Machine-learning estimates, not calculations

[estimated HSE06 hybrid DFT] ZB indium(III) phosphide, (Ba_In–Ga_In) defect complex: pair binding energy (Fermi energy at the valence band edge, energy released on pairing) = 0.35 eV